# Properties predicted by machine learning for materials that may not exist (not first-principles results)

Compound, Symmetry, Case, Theory, Remark, Result
Au1 B8 Fe8, Pmmn, (011)-oriented surface, ML-r2SCAN, -, adsorption energy of H by r2SCAN -0.54 eV
O15 Pd4 Sr7, Pc, antisite Sr on the O sublattice, ML-r²SCAN with HSE06 band edges, further charges may be stable, transition level above valence band (+1/0) 1.56 eV
interface between Ta3Re and a-HfSiO4, -, -, ML-r2SCAN, a learned potential made the glass, unrelaxed work of separation 2.29 J/m²
Be1 Ga3 O7 Y1, Cmm2, -, ML-HSE06, -, electronic permittivity 3.32
C9H11CuNO3, P-1, -, ML-r²SCAN+rVV10, -, hole mass 16.0 m_e
Ba6SbP2I3, R-3m, -, ML-r²SCAN+rVV10, -, mean lattice thermal conductivity with one isotope of each element at 300 K by the Boltzmann equation in r2SCAN 1.17 W/(m K)
Bi3 In5 S12, C2/m, "S vacancy defect, in the growth that favours it most", ML-r²SCAN with HSE06 band edges, further charges may be stable, formation energy with Fermi level in mid gap 0.07 eV
junction between GaSb and Al0.1875Ga0.8125As0.6875Sb0.3125 (substrate: GaSb(001)), -, -, ML-HSE06 with spin–orbit coupling, this method failed a lab check, hole barrier from the first layer into the second 0.18 eV
"a-SiO2/a-HfO2 (Th oxide layer, 10.9×10¹⁴ cations cm⁻²)", -, -, ML-r2SCAN, a learned potential made the glass; this method failed a lab check; the HfO2 is largely crystalline, threshold shift -0.413 V
"Im-3m Li(110) on Fm-3m Au(110), fit 2", -, -, ML-r²SCAN+rVV10, this method failed a lab check, work of separation 2.72 J/m²
B8 Mo1 Ti1, Pc, -, ML-r²SCAN+rVV10, -, shear modulus 210 GPa
Zn(0001) on SrF2(111) (fluorite structure), -, -, ML-r²SCAN+rVV10, this method failed a lab check, work of separation 0.36 J/m²